The following values are all machine-learning estimates of the named functional's results, rather than calculations or measurements. Some random noise has been added.

Checked the ML-predicted r2SCAN solute segregation energy (energy with the dopant at its preferred interface site less that with it in the semiconductor) for substitutional P where amorphous Si0.7Ge0.3O2 meets Si(001) (remark: an idealized interface; a learned potential made the glass) and got about -0.79 eV.
The binding energy of the added interstitial for the defect in germanium made by adding an extra Pd atom between lattice sites to a dopant-vacancy complex of composition Si2V (remark: all defects neutral), according to ML-predicted HSE06, is about 3.6 eV.
In the case of the interface between Nb(110) and TiO2-ended BaTiO3(001) (cubic perovskite structure) containing 1.3e15 H atoms per square centimetre (remark: not checked against measurements), the relaxed work of separation (cost per unit area of detaching the film, with the impurity on the more favourable face) from ML-predicted r2SCAN is 1.7 J/m².
The ML-predicted r2SCAN functional places the segregation energy per atom (most stable interface position minus a position inside the semiconductor) for an interface between amorphous Al0.8Y0.2O1.5 and Ge(001) containing the Ru_i defect (remark: an idealized interface; a learned potential made the glass) at -0.63 eV.
The ML-predicted HSE06 result for the binding energy of Zr at a site normally held by Ge directly beside an interstitial Zr atom in SiGe (remark: all defects neutral) is 1.59 eV.
